# ML estimates for possibly hypothetical materials (not first-principles results)

According to ML-r²SCAN, RhWMgTi (P4mm) has a ρλ figure of merit along the worst transport axis of 30.7 ×10⁻¹⁶ Ω m².

According to ML-r²SCAN+rVV10, La3PCo2 (P-3m1) has a ρλ figure of merit along the worst transport axis of 53 ×10⁻¹⁶ Ω m².